Estimated by a model fitted to DFT

Crystal; Case; Theory; Remark; Result
4H-SiC; silicon at a carbon site next to an extra, interstitial manganese atom; ML-predicted HSE06; -; Fermi-level-dependent binding energy at mid-gap 0.82 eV
rock-salt MgO; -1 state of Fe substituting Mg and migrating via a Mg vacancy; ML-estimated r2SCAN; -; diffusion barrier 2.19 eV
cubic GaSb; 1NN complex of Nb occupying one Ga site with an interstitial H atom; surrogate HSE06; shallow levels aren't counted; +1/-1 charge-state transition energy above the VBM 0.51 eV
monoclinic HfO2; Co_i-O_i pair; ML-estimated HSE06; -; reaction energy gain for Co_i(+2) + O_i(-2) → Co_i–O_i(0) 1.47 eV
sapphire (Al2O3); B on Al's site next to Y on Al's site; ML-predicted HSE06; shallow levels aren't counted; transition level above valence band (0/-2) 7.11 eV
cubic BN; Li_i-Ni_i complex; ML-estimated HSE06; shallow levels aren't counted; (+1/0) level measured from the valence band maximum 4.27 eV
bixbyite In2O3; one Mo atom in place of a host In atom directly beside the Li_i defect; surrogate HSE06; -; defect-pair binding energy for Mo_In(+1) + Li_i(+1) → Mo_In–Li_i(+2) -0.32 eV
zinc-blende GaAs; Cr interstitial beside Al in place of one Ga atom; ML-estimated HSE06; shallow levels aren't counted; transition level above valence band (+1/0) 0.99 eV
wurtzite ZnO; nearest-neighbour pair of the P_O substitutional defect and a single N atom replacing O; ML-HSE06; shallow levels aren't counted; ε(+1/0) referenced to the valence band edge 1.4 eV
sinoite (Si2N2O); Mn occupying one Si site adjacent to Hf on the Si sublattice; surrogate HSE06; -; defect-pair binding energy for Hf_Si(0) + Mn_Si(+1) → Hf_Si–Mn_Si(+1) 0.35 eV
Si; Lu interstitial carrying total charge +1, diamond-cubic; estimated r2SCAN; -; migration barrier 1.82 eV
diamond; nearest-neighbour pair of a single S atom replacing C and the Na_i defect; ML-HSE06; -; complex binding energy, S_C(-1) + Na_i(+1) → S_C–Na_i(0) 2.54 eV